Surrogate-model predictions

formula; space group; system; functional; migration barrier [eV]
3C-SiC; F-43m; migration of the arsenic interstitial, q = -1; surrogate HSE; 1.88